Machine-learning estimates, not calculations

4H-SiC, scandium-tin pair (Sc_Si–Sn_Si) / estimated HSE06 hybrid DFT (remark: shallow levels aren't counted) / (0/−) level relative to the valence band maximum: 0.53 eV
monoclinic HfO2 (space group P21/c), Se on O's site next to Sn on Hf's site / ML-HSE06 hybrid DFT (remark: shallow levels aren't counted) / (6+/4+) level's depth below the conduction band minimum: 4.99 eV
monoclinic ordered Hf0.5Zr0.5O2 (space group Pc), tungsten-vacancy pair (W_Zr–V_Hf), alloy with ordered site occupancy / ML-predicted HSE06 hybrid DFT / binding energy of the complex (energy released on pairing) for W_Zr^{••} + V_Hf^{×} → (W_Zr-V_Hf)^{••}: 0.23 eV
C (space group Fd-3m), O migration by the interstitial mechanism, diamond-cubic, charge +2 / estimated r2SCAN meta-GGA / migration barrier: 3.89 eV
monoclinic ZrO2 (space group P21/c), nitrogen-nitrogen pair (N_O–N_i) / ML-predicted HSE06 hybrid DFT / binding energy of the complex (energy released on pairing) for neutral defects: 2.35 eV
θ-Al2O3, lithium-tantalum pair (Li_Al–Ta_Al) / ML-predicted HSE06 hybrid DFT (remark: shallow levels aren't counted) / (−/2−) level relative to the valence band maximum: 6.06 eV
beta-Si3N4, carbon-gallium pair (C_Si–Ga_Si) / ML-estimated HSE06 hybrid DFT / binding energy of the complex (energy released on pairing) for C_Si^{×} + Ga_Si^{×} → (C_Si-Ga_Si)^{×}: 0.93 eV